* BaZnF4 (space group I41/a): ML-r2SCAN bulk over shear modulus 3.94
* ZnIn6NiB4Se11 (space group R3m): ML-r2SCAN bulk over shear modulus 1.87
* TiZn5GaCoSnAu (space group I-4m2): ML-r2SCAN bulk over shear modulus 2.50
* K5AtO6 (space group C2/m): ML-r²SCAN+rVV10 bulk over shear modulus 1.90
* La2Sc2Sn2O (space group I4/mmm): ML-r2SCAN bulk over shear modulus 1.62
* TiTaC (space group C2/m): ML-r2SCAN bulk over shear modulus 1.91
* CuZr2O5 (space group C2/c): ML-r2SCAN bulk over shear modulus 2.53
* Mg5ZnPd6 (space group I4/mcm): ML-r2SCAN bulk over shear modulus 3.10
* CaRhGa4 (space group P63mc): ML-r2SCAN bulk over shear modulus 1.76
* ordered YMg0.8Zn0.2 (space group P4/mmm): ML-r2SCAN bulk over shear modulus 1.70
* SrCa7Mg5 (space group Imm2): ML-r2SCAN bulk over shear modulus 1.99
* Rh3In2Al (space group P2/m): ML-r2SCAN bulk over shear modulus 2.36